{"compound": "amorphous Zn56W25Ge11In8 oxide", "method": "ML-r2SCAN", "remark": "a learned potential made the glass", "zero-frequency dielectric constant": 12.4}
{"compound": "Ca8PtAg2", "space_group": "Cm", "system": "(010) surface", "method": "ML-r2SCAN", "surface energy [J m⁻²]": 0.57}
{"compound": "Zn3Be6SeS8", "space_group": "Imm2", "system": "at 300 K", "method": "ML-r2SCAN+rVV10", "lattice thermal conductivity without isotope scattering [W/mK]": 25.5}
{"compound": "PbCu2SeS2", "space_group": "Cmc21", "method": "ML-HSE06", "estimated bandgap [eV]": 0.00}
{"compound": "zinc metastannate", "space_group": "R3c", "system": "substitutional Al on the Sn site, under the most favorable growth conditions for the defect", "method": "ML-r2SCAN with HSE06 band edges", "remark": "further charges may be stable", "defect formation energy E^f for a mid-gap Fermi level [eV]": 1.68}
{"compound": "O in Al at 650 K", "method": "ML-r2SCAN", "free energy change per solute atom on segregation from the bulk to grain boundaries [eV]": -0.31}
{"compound": "Ge(001) with a TaGe2 overlayer", "method": "ML-r2SCAN with HSE06 band edges", "remark": "this method failed a lab check", "electron injection barrier [eV]": 0.62}
{"compound": "melt-quenched amorphous (Nb2O5)0.759(Al2O3)0.093(SiO2)0.148", "method": "ML-r2SCAN with HSE06's shift", "remark": "a learned potential made the glass; this method failed a lab check", "estimated E_g (Tauc) [eV]": 4.23}
{"compound": "Sr2MnCrO5", "space_group": "Ima2", "system": "(011) surface", "method": "ML-r2SCAN", "surface energy [J m⁻²]": 1.21}
{"compound": "AuPb2 on β-Ga2O3(100)", "method": "ML-r2SCAN with HSE06 band edges", "remark": "this method failed a lab check", "electron injection barrier [eV]": 0.35}
{"compound": "CuGaTiSe3", "space_group": "Cmcm", "method": "ML-r2SCAN", "estimated bandgap [eV]": 0.04}
{"compound": "amorphous Ge27As16W57", "method": "ML-r2SCAN+rVV10", "remark": "a learned potential made the glass", "formation energy E_f [eV per atom]": 0.31}